Surrogate-model predictions

## low quartz (SiO2), Be_Si-Mg_Si complex
estimated HSE06 results
binding energy with pair and constituents neutral: 3 eV

## monoclinic ZrO2 in P21/c, In on Zr's site next to Ti on Zr's site
ML-predicted HSE06 results
binding energy (positive if they attract) (Fermi level at mid-gap): 0.14 eV

## wurtzite GaN, Hf at a Ga site beside a C_Ga substitution
ML-predicted HSE06 results
association energy for C_Ga(+1) + Hf_Ga(+1) + e⁻ → C_Ga–Hf_Ga(+1): 0.55 eV

## bixbyite In2O3, nearest-neighbor pair of a chromium interstitial and a vacant oxygen site
estimated HSE06 results
equilibrium binding energy at mid-gap: -1.17 eV

## diamond, 1NN complex of an interstitial Na atom with F at an interstitial site
ML-predicted HSE06 results
pair binding energy at total charge 0: 1.62 eV

## silicon, complex of arsenic substituting for silicon and an extra, interstitial lithium atom
surrogate HSE06 results
remark: shallow levels aren't counted
transition level above valence band (+2/0): 0.89 eV

## cubic Sc2O3 in Ia-3, interstitial N as a nearest neighbour of Mn at a site normally held by Sc
ML-HSE06 results
remark: shallow levels aren't counted
(-4/-5) level measured from the valence band maximum: 5.64 eV

## wurtzite AlN, Ru_i in charge state +4
surrogate HSE06 results
diffusion barrier: 2.89 eV

## zinc-blende CdTe in F-43m, nearest-neighbor pair of silicon in place of one cadmium atom and a Se_Te substitution
ML-predicted HSE06 results
remark: shallow levels aren't counted
+2/0 thermodynamic level below the CBM: 0.36 eV

## HfZrO4 in Pc, complex of Ba in place of one Hf atom and a vacant O site, an ordered alloy
ML-predicted HSE06 results
binding energy of the complex formed via Ba_Hf(-2) + v_O(-2) → Ba_Hf–v_O(-4): 0.35 eV

## fluorite CeO2, substitutional Zn on the Ce sublattice next to interstitial Cu
surrogate HSE06 results
binding energy of the 0 complex: 1.73 eV

## ZnTe in F-43m, interstitial arsenic diffusion, zinc-blende, charge -1
ML-estimated r2SCAN results
activation energy for migration: 0.53 eV

## θ-Al2O3, nearest-neighbor pair of an extra, interstitial Be atom and Li in place of one Al atom
estimated HSE06 results
stabilization energy of the pair in Li_Al(-1) + Be_i(+2) → Li_Al–Be_i(+1): 2.36 eV

## hexagonal La2O3, S_int in charge state 0
surrogate HSE06 results
long-range migration barrier: 0.95 eV

## monoclinic HfO2, interstitial Hf atom as a nearest neighbour of an extra Fe atom between lattice sites
surrogate HSE06 results
fixed-charge binding energy (q = -2): 1.05 eV

## 4H-SiC, Ti_Si substitutional defect directly beside Ag at a site normally held by Si
ML-HSE06 results
remark: shallow levels aren't counted
transition level above valence band (0/-1): 0.81 eV

## β-Ga2O3 in C2/m, single Sn atom replacing Ga and Ta substituting for Ga side by side
ML-HSE06 results
binding energy (attraction positive) for Sn_Ga(+1) + Ta_Ga(+2) → Sn_Ga–Ta_Ga(+3): -0.68 eV

## ZrSiO4 in I41/amd, Lu_Zr-Y_Si complex
estimated HSE06 results
remark: shallow levels aren't counted
+1/0 level, VBM-referenced: 0.44 eV

## 2H-WS2 in P63/mmc, complex of Ti on the W site and an O interstitial
ML-HSE06 results
remark: shallow levels aren't counted
-1/-2 level, VBM-referenced: 0.8 eV

## sinoite (Si2N2O), C at a site normally held by N adjacent to a single Te atom replacing O
estimated HSE06 results
charge-conserving binding energy for C_N(-1) + Te_O(0) → C_N–Te_O(-1): 0.27 eV

## anatase TiO2 in I41/amd, Li_Ti-F_i complex
estimated HSE06 results
remark: shallow levels aren't counted
0/-1 level, VBM-referenced: 1.3 eV

## CaF2 in Fm-3m, N migration by the interstitial mechanism, fluorite-type, charge +3
ML-predicted r2SCAN results
migration barrier: 0.9 eV

## sphalerite ZnSe, complex of As at a Se site and a N interstitial
ML-predicted HSE06 results
binding energy (positive if they attract) (As_Se(0) + N_i(+1) → As_Se–N_i(+1)): 1.23 eV

## MgO, Mn(i), q = +3, rock-salt
ML-predicted r2SCAN results
migration barrier: 0.87 eV

## rutile GeO2, Ta atom occupying a Ge site beside Br replacing an O atom
ML-estimated HSE06 results
binding energy of the pair in charge state +2: -0.51 eV

## bulk 2H-WSe2, Zn on W's site next to interstitial H
ML-estimated HSE06 results
binding energy, neutral complex from neutral partners: 1.66 eV

## bulk 2H-MoS2, In_Mo-Si_Mo complex
ML-predicted HSE06 results
remark: shallow levels aren't counted
-1/-2 level below the conduction band minimum: 1 eV

## zinc-blende SiGe, nearest-neighbor pair of an extra, interstitial Na atom and substitutional Sb on the Si sublattice, an ordered alloy
surrogate HSE06 results
charge-conserving binding energy for Sb_Si(+1) + Na_i(+1) + 2 e⁻ → Sb_Si–Na_i(0): 0.1 eV

## BAs in F-43m, Sb_B-V_B pair, q = 0, zinc-blende
ML-r2SCAN results
migration barrier: 3.78 eV

## beta-Si3N4, single Ti atom replacing Si next to Zr substituting for Si
ML-predicted HSE06 results
binding energy (positive if they attract) (Ti_Si(-1) + Zr_Si(-2) → Ti_Si–Zr_Si(-3)): -0.39 eV

## cuprite Cu2O, nearest-neighbour pair of Sc occupying one Cu site and La at a site normally held by Cu
surrogate HSE06 results
remark: shallow levels aren't counted
transition level below conduction band (+2/+1): 0.72 eV

## wurtzite BeO in P63mc, K on Be's site next to interstitial Co
surrogate HSE06 results
energy lowering upon pairing, K_Be(-1) + Co_i(+2) → K_Be–Co_i(+1): 2.14 eV